Surrogate-model predictions:

[ML-r2SCAN+rVV10] CaBi4 [P41212]: bulk modulus K = 34 GPa
[ML-r2SCAN+rVV10 with HSE06 band edges] Hf2Si(211) [I4/mcm] on AlPO4(0001) [P3_121] (remark: this method failed a lab check): n-type barrier height = 2.6 eV
[ML-HSE06 hybrid DFT] SrSi2O5 [Cmce, No. 64]: predicted E_gap = 6.3 eV
[ML-DFT-LDA] ZrScAcBaO6 [C2/m, No. 12]: static dielectric constant = 39
[ML-r2SCAN meta-GGA] Ca7Cs2Si7O22 [P-1, No. 2] (remark: without LO-TO splitting): highest-frequency Γ mode without LO–TO splitting = 1092 cm⁻¹
[ML-r2SCAN meta-GGA] amorphous ZrO2 covered by crystalline AlLuN2 (remark: a learned potential made the glass): work of adhesion W_ad for rigid separation = 3.2 J/m2
[ML-HSE06 hybrid DFT] TiCu2Se3 [C2/m, No. 12], Br at the Se position (remark: further charges may be stable): donor level (0/+) above E_v = 0.7 eV
[ML-HSE06 + spin-orbit coupling] MgS0.75Se0.0625Te0.1875/In0.3125Al0.6875As0.8125P0.1875 on InP(001) (remark: this method failed a lab check): conduction band offset (In0.3125Al0.6875As0.8125P0.1875 relative to MgS0.75Se0.0625Te0.1875) = -0.2 eV
[ML-r2SCAN meta-GGA] Al4Ni5Hf [P4/mmm, No. 123]: ΔH_f = -0.6 eV per atom
[ML-r2SCAN meta-GGA] SrZn3Al [I-4m2], (103) surface: surface energy per unit area = 0.9 J/m2
[ML-r2SCAN with HSE06's shift] a-Si-Al-K-O (cation ratio Si:Al:K = 42:34:24) (remark: a learned potential made the glass; this method failed a lab check): predicted Tauc bandgap E_g = 6.0 eV
[ML-r2SCAN meta-GGA] W2B deposited on Ge(001): interface energy = 2.0 J/m2